Fr2AgRh3F12 (Pmm2) by ML-DFT (r2SCAN) -> effective mass (holes) 9.4 m₀
ordered Ba₃As₁.₅P₀.₅ (P2₁/c, #14) by ML-r2SCAN+rVV10 -> electron effective mass m* 0.30 m₀
Co3ZrPd4 (P4/mmm) by ML-OFR2 -> E_f -0.25 eV/atom
ZrCu₂Se₃ (C2/m, #12), hydrogen interstitial (Hᵢ) by ML-r2SCAN with HSE06 band edges (remark: further charges may be stable) -> (0/-1) thermodynamic transition level above the valence band edge 0.81 eV
W-Al-Si-Zr glass (16 at.% Al, 9 at.% Si and 8 at.% Zr, balance W) by ML-DFT (r2SCAN) (remark: a learned potential made the glass) -> ΔE_form 0.17 eV/atom
YMnCo4 (P-6m2) by ML-DFT-PBEsol -> electron-phonon resistivity at 300 K 27.7 μΩ cm
tetragonal MgF₂(100) with a cubic ZnAl₂O₄(110) overlayer by ML-r2SCAN+rVV10 with HSE06 band edges -> valence band offset ΔE_v (positive if lower in MgF₂) 3.29 eV
HfEr₂S₅ (Pnma, #62) by ML-DFT (r2SCAN) -> electron effective mass m* 0.73 m₀
Ni₁₆Cu₄Zn₃Ge₃Te₁₄ (P-4, #81) by ML-DFT (r2SCAN) -> predicted VBM–CBM gap 0.00 eV
(100)-oriented BaN₃Cl surface (P2₁/m, #11) by ML-r2SCAN+rVV10 -> IP 6.16 eV
Ca4Sc6Cu7Rh3 (Pmmm) by ML-DFT (r2SCAN) -> predicted VBM–CBM gap 0.00 eV
BaAlSnH (P3m1) by ML-DFT (r2SCAN) -> isotopically pure average lattice thermal conductivity at 300 K (r2SCAN, BTE) 8.0 W m⁻¹ K⁻¹
La₃In contact on InGaP₂(110) by ML-DFT (r2SCAN) -> areal energy density of the interface -2.21 J/m²
amorphous Ta47Zr29Zn12S12 oxide by ML-DFT (r2SCAN) (remark: a learned potential made the glass) -> static dielectric constant 17.4
amorphous BAlON (28.3 at.% B, 14.6 at.% Al, 42.9 at.% O and 14.3 at.% N) by ML-DFT (r2SCAN) (remark: a learned potential made the glass) -> static dielectric constant 5.68
P2Te2S (R-3m), (10-11) surface, from the bulk band edges by ML-r2SCAN+rVV10 -> IP 5.08 eV